Machine-learning estimates, not calculations

Q: What does surrogate HSE06 give for a complex of hafnium on the germanium site and strontium in place of one germanium atom in α-quartz GeO2 in P3121?
A: The neutral binding energy is 0.91 eV.

Task: estimate the ML-HSE06 result for the nearest-neighbour configuration of Cr at an interstitial site and the Sc_Zn substitutional defect in zinc-blende ZnTe.
Answer: E_B (neutral) 0.38 eV